Estimates, from a fitted model

# ML-estimated thermal conductivity k [W m⁻¹ K⁻¹]; ML-estimated Debye temperature [kelvin]
Yb0.02Si0.9NiGe0.1N2O0.03: 15, 673
P321 Ba5Ir2O9: 1.4, 298
Ni3Si2Te6: 5.7, 184
CuCo0.63Sn1.37S4: 1.1, 290
Ga2Rh: 22, 356
MnSe3Ta: 2.8, 193
Cmcm Ti2CoS5: 2.1, 389
Al2Ge3Mg3O12: 4.3, 665